ML-r2SCAN+rVV10 predicts that CuNaSe (Pnma) (at 300 K) has a monoisotopic lattice thermal conductivity of 1.28 W/m-K.